Predictions of a model fitted to DFT for materials that may not exist (not simulated directly):

According to ML-r2SCAN+rVV10, tetragonal Fr5BiF2 (I4_122) has a formation enthalpy of -1.6 eV per atom.
At the ML-DFT-LDA level, monoclinic InBe6La3N12 (P2/m) shows a formation enthalpy of -1.0 eV per atom.
At the ML-r2SCAN+U level, YAlB2O6 (P212121) shows a formation enthalpy of -3.2 eV per atom.
At the ML-r2SCAN meta-GGA level, VCrPdIr (Pmmm) shows a formation enthalpy of -0.3 eV per atom.